Estimates, from a fitted model

For each compound: ML-estimated bandgap [eV]; ML-estimated high-frequency dielectric constant
BaGeAg2Se3S | 1.67 6.5
NaBr₀.₉₄Cl₀.₀₆ | 6.91 2.59
KMo₂O₄ | 0.73 5.4
Sb₀.₉Bi₀.₁SBr | 2.05 8.3
FeCr(SeO₃)₃ | 2.43 4.13
Hf2SN2 | 3.14 7.4
Sc₂CdGa₄Sb₄S₄ | 0.96 10.1
KLiHgS₂ | 2.20 4.86